PtScZr2 (space group Cmcm, No. 63) by ML-revTPSS -> density 8.52 g/cm³
Ag4Ti3Zn2 (space group C2/m, No. 12) by ML-r2SCAN -> density 7.97 g/cm³
AsF6I3 (space group P1, No. 1) by ML-r2SCAN+rVV10 -> density 4.22 g/cm³
CuPd (space group I4_1/amd, No. 141) by ML-r2SCAN -> density 10.6 g/cm³